# Machine-learning estimates for materials that may not exist

With ML-r²SCAN+rVV10, we obtain for LaIr (R-3m) a plasma frequency of 2.7 eV. With ML-r2SCAN meta-GGA, we obtain for a (10-12) slab of ZrGa$_{4}$ (P-3m1, no. 164) a surface energy σ of 0.8 J/m².